# A fitted model's guesses for real and hypothetical materials

Task: estimate the ML-DFT (r2SCAN) result for Ac₄RbO₇ (C2/m).
Answer: mass per unit volume 7.48 g/cm^3

Q: What does ML-r²SCAN shifted to the HSE06 gap give for NaKCdO₂ (I4mm)?
A: The 589 nm absorption coefficient due to k-conserving transitions is 0.0 per μm.